{"compound": "CaMnOSe", "space_group": "P21/m", "system": "at 300 K", "method": "ML-r2SCAN", "lattice contribution to the thermal conductivity with 100 nm grains [W/mK]": 2.52}
{"compound": "potassium pentafluorobismuthate(III) (K2BiF5)", "space_group": "R-3m, no. 166", "system": "at 300 K", "method": "ML-r2SCAN", "lattice contribution to the thermal conductivity with 100 nm grains [W/mK]": 0.82}
{"compound": "Mg3Ba2O4F2", "space_group": "P6_3/mmc, no. 194", "system": "at 300 K", "method": "ML-r2SCAN", "lattice contribution to the thermal conductivity with 100 nm grains [W/mK]": 3.30}
{"compound": "CaBa5S6", "space_group": "C2/m, no. 12", "system": "at 300 K", "method": "ML-r2SCAN+rVV10", "lattice contribution to the thermal conductivity with 100 nm grains [W/mK]": 2.00}
{"compound": "ZnCO3·5H2O", "space_group": "P2_1/c, no. 14", "system": "at 300 K", "method": "ML-r2SCAN+rVV10", "lattice contribution to the thermal conductivity with 100 nm grains [W/mK]": 1.90}
{"compound": "Ca2H3Cl", "space_group": "P-3m1", "system": "at 300 K", "method": "ML-r2SCAN", "lattice contribution to the thermal conductivity with 100 nm grains [W/mK]": 2.57}
{"compound": "CuNb2F5", "space_group": "P1, no. 1", "system": "at 300 K", "method": "ML-r2SCAN+U", "lattice contribution to the thermal conductivity with 100 nm grains [W/mK]": 2.31}
{"compound": "PtBaSO6", "space_group": "P312, no. 149", "system": "at 300 K", "method": "ML-r2SCAN", "lattice contribution to the thermal conductivity with 100 nm grains [W/mK]": 5.7}